However they are worded, all statements below give machine-learned estimates of the named method's results, not calculations or measurements. Some random noise has been added.

Result for a vacant lattice site and the Ag interstitial side by side in silicon, surrogate HSE06 level, pair binding strength (energy by which the neutral pair lies below its separate neutral constituents): 3.8 eV.
Q: What is the surrogate HSE06 binding energy (separated minus paired, all defects neutral) for one vanadium atom in an interstitial position next to B substituting for Ge in SiGe, ordered as zinc blende (the real alloy is random)? A: about 1.22 eV.
As for a single Au interstitial held at a monovacancy with three Sb substituted in its first shell in Si, the trapping energy (energy released when the neutral cluster binds one more neutral interstitial) with surrogate HSE06 comes out at 3.63 eV.
The surrogate HSE06 trap binding energy (last interstitial only, all species neutral, positive if trapped) for the dopant-decorated vacancy Te4V in silicon after capturing an interstitial N atom is 1.41 eV.
For the binding energy (drop in energy from two distant neutral defects to one neutral pair) for the nearest-neighbour pair of the Cu_i defect and Pt on the Si sublattice in SiGe (F-43m), the surrogate HSE06 value is 2.0 eV.
Using surrogate HSE06, we find that the capture energy (drop in energy on adding one neutral interstitial to the neutral cluster) for an extra Au atom between lattice sites trapped by a single Mg4V defect in Ge is 4.35 eV.
The short answer is that the surrogate HSE06 binding energy (drop in energy from two distant neutral defects to one neutral pair) for SiGe with the Fe interstitial sitting right next to the Co interstitial is 1.1 eV.
With the surrogate HSE06 functional, the sequential binding energy (energy with which the preformed neutral cluster holds one further neutral interstitial) for the TeV complex in silicon after capturing the Sc interstitial works out to about 3.17 eV.
With the surrogate HSE06 functional, the binding energy for a complex of interstitial Ta and one Na atom in place of a host Ge atom at nearest-neighbour separation in SiGe, ordered as zinc blende (the real alloy is random) (remark: all defects neutral) works out to about 2.45 eV.
The value we adopt for the surrogate HSE06 neutral complex binding energy of Y on the Ge sublattice adjacent to a single Zr atom replacing Ge in SiGe, ordered as zinc blende (the real alloy is random) is 1.5 eV.
For SiGe, ordered as zinc blende (the real alloy is random) with an extra C atom between lattice sites sitting right next to the Sn-on-Si substitution (remark: all defects neutral), we find the surrogate HSE06 pair binding energy to be about 0.9 eV.
Within surrogate HSE06, the defect-pair binding energy for substitutional Cd and Ta at an interstitial site in adjacent positions in the Ge lattice (remark: all defects neutral) comes to 1.9 eV.
